Estimates for ideal, clean interfaces

Task: estimate the estimated r2SCAN+rVV10 result for CdTe (100) on top of AgInO<sub>2</sub> (01-12).
Answer: work of separation 0.69 J/m²

Q: What does estimated r2SCAN+rVV10 give for Al3Sc(111) on W-ended WC(0001) (tungsten carbide structure) (remark: this method has passed no lab check, and failed one on pairs that react)?
A: The work of separation is 4.02 J/m².

Task: estimate the estimated r2SCAN+rVV10 result for TiAl (001) on top of Ti (10-11).
Answer: work of separation 4.51 J/m²

Q: What does estimated r2SCAN+rVV10 give for ThSe (100) on top of NdSe (100)?
A: The work of separation is 1.47 J/m².

Task: estimate the estimated r2SCAN+rVV10 result for TiSb<sub>2</sub> (112) on top of Al<sub>4</sub>CO<sub>4</sub> (010) (remark: this method failed a lab check: work of separation).
Answer: work of separation 1.11 J/m²

Q: What does estimated r2SCAN+rVV10 give for Pd (111) on top of As<sub>2</sub>Te<sub>3</sub> (201) (remark: this method failed a lab check: work of separation)?
A: The work of separation is 1.98 J/m².

Q: What does estimated r2SCAN+rVV10 give for ZrNi<sub>3</sub> (0001) on top of YIr<sub>2</sub> (111)?
A: The work of separation is 4.24 J/m².

Q: What does estimated r2SCAN+rVV10 give for NaF (001) with a Fe (110) overlayer (remark: this method failed a lab check: a work of adhesion's change between two substrates)?
A: The work of separation is 0.46 J/m².

Q: What does estimated r2SCAN+rVV10 give for Cu<sub>15</sub>Si<sub>4</sub> (100) on top of TaC (100)?
A: The work of separation is 2.32 J/m².

Q: What does estimated r2SCAN+rVV10 give for P63/mmc MoS2(0001) on Cmce KO(110)?
A: The work of separation is 0.43 J/m².

Q: What does estimated r2SCAN+rVV10 give for Ni<sub>3</sub>P (100) on top of RbO (001) (remark: this method failed a lab check: work of separation)?
A: The work of separation is 0.53 J/m².

Task: estimate the estimated r2SCAN+rVV10 result for Im-3m W(111) on I4/mcm CoSn2(110).
Answer: work of separation 3.9 J/m²